Predictions of a model fitted to DFT for known or invented materials (not simulated directly)

Task: estimate the ML model of the study of adsorption in HSE06+D4 (starting from r²SCAN's structures) result for the (1 0 0) surface of orthorhombic TaGaAl intermetallic [#38].
Answer: E_ads of SH (HSE06+D4) -1.38 eV

Q: What does ML-r²SCAN+rVV10 give for triclinic TlRbSiSe₃ [#2]?
A: The m_e* is 0.98 mₑ.

Task: estimate the ML-DFT (r2SCAN) result for orthorhombic GaSrAsS₃ [#60].
Answer: bulk modulus 37.1 GPa

Q: What does ML-r²SCAN+rVV10 with HSE06 band edges give for Pbca HfO2(001) on P63/m Si3N4(11-20)?
A: The hole barrier from HfO₂ into Si₃N₄ is -1.69 eV.

Task: estimate the ML model of the study of a defect (r²SCAN, against HSE06's band edges) result for a Va_O center in rhombohedral BaHfB₂O₆ [#167] (remark: further charges may be stable).
Answer: ΔE_f of the defect at midgap under optimal growth conditions for its formation 1.51 eV

Q: What does ML-r²SCAN+rVV10 give for In(001)/1L SnS?
A: The work of adhesion W_adh for rigid separation is 0.47 J/m^2.

Q: What does ML-DFT (r2SCAN) give for a Va_O (q = 0) center in monoclinic GaSbO₄ (gallium antimonate) [#13] (O-rich chemical potentials)?
A: The defect formation enthalpy ΔH_f is 3.65 eV.

Task: estimate the ML-DFT (r2SCAN) result for tetragonal Al₂CuAu₂FeNb₂ [#115].
Answer: bulk modulus 168 GPa

Task: estimate the ML-DFT (r2SCAN) result for a Va_H (q = 0) center in triclinic C₁₆H₁₅ClN₂O₆ [#2] (H-rich chemical potentials).
Answer: defect formation enthalpy ΔH_f 1.88 eV

Q: What does ML-DFT (r2SCAN) give for InRhS [P213]?
A: The low-frequency dielectric constant is 32.9.

Q: What does ML-r²SCAN+U give for orthorhombic cobalt hafnium oxide CoHf₂O₅ [#63]?
A: The m_e* is 8.2 mₑ.

Q: What does ML-DFT (r2SCAN) give for the (0 0 1) surface of orthorhombic Ba₃MgAu₅ intermetallic [#62]?
A: The E_surf is 0.54 J/m^2.

Q: What does ML-HSE06 + spin-orbit coupling give for the In₀.₈₁₂₅Al₀.₁₈₇₅As–Zn₀.₅Mg₀.₅Se heterointerface, coherently strained to (001)-oriented GaAs (remark: this method failed a lab check)?
A: The hole barrier from In₀.₈₁₂₅Al₀.₁₈₇₅As into Zn₀.₅Mg₀.₅Se is 1.48 eV.

Q: What does ML-r²SCAN with HSE06 band edges give for a vanadium-for-Sn substitution in triclinic scandium aluminum tin oxide Sc₅Al₃SnO₁₄ [#2] (remark: further charges may be stable)?
A: The (0/-) charge transition level above the VBM is 3.57 eV.

Q: What does ML-DFT (r2SCAN) give for amorphous Zr37Si34Y19Hf10 oxide (remark: a learned potential made the glass)?
A: The static dielectric constant ε_0 is 14.1.

Task: estimate the ML-r²SCAN and r²SCAN+rVV10 result for tetragonal cadmium beryllium telluride CdBeTe₂ [#122].
Answer: electronic dielectric constant 7.36

Task: estimate the ML-DFT (r2SCAN) result for tetragonal ZrPa₄ intermetallic [#127].
Answer: bulk modulus 98 GPa

Task: estimate the ML-DFT (r2SCAN) result for monoclinic manganese palladium sulfide Mn₂PdS₄(2 0 -1) surface [#12].
Answer: E_surf 0.35 J/m^2

Task: estimate the ML-r²SCAN with HSE06 band edges result for a Va_S center in triclinic C₁₆H₁₂N₈S₂ [#2] (growth conditions most conducive to defect formation) (remark: further charges may be stable).
Answer: energy of defect formation with the Fermi level at the gap centre 0.33 eV

Task: estimate the ML-r²SCAN+rVV10 with HSE06 band edges result for orthorhombic SrN₆(011) on rhombohedral SnSb₂Te₄(0001).
Answer: hole barrier from SrN₆ into SnSb₂Te₄ -2.30 eV

Task: estimate the ML model of a dielectric-dependent hybrid + spin-orbit coupling result for the BaSnO₃–PbTiO₃ heterointerface, coherently strained to (001)-oriented BaHf₀.₇₅Ti₀.₂₅O₃ (remark: this method failed a lab check).
Answer: electron barrier from BaSnO₃ into PbTiO₃ 0.66 eV

Task: estimate the ML-hybrid DFT (HSE06) result for orthorhombic BaB₄S₇(1 1 0) surface [#31] (from the bulk band edges).
Answer: valence band maximum below the vacuum level 6.07 eV

Task: estimate the ML-r²SCAN+rVV10 result for Au(110)/1L BiOI.
Answer: work of adhesion W_adh for rigid separation 0.52 J/m^2

Q: What does ML-r²SCAN+rVV10 give for orthorhombic TiGe₂(010) on cubic CoSi₂(110), coincidence cell 3 (remark: this method failed a lab check)?
A: The work of separation W_sep is 2.63 J/m^2.